| crystal | theory | remark | hole barrier from the first layer into the second [eV] |
|---|---|---|---|
| In0.125Ga0.875P/Al0.0625Ga0.9375P heterojunction on a (001) GaP substrate | ML-HSE06 + SOC | this method failed a lab check | 0.11 |
| In0.1875Ga0.8125N/Mg0.1875Zn0.8125O heterojunction on a (10−10) GaN substrate | ML-HSE06 + SOC | this method failed a lab check | 0.27 |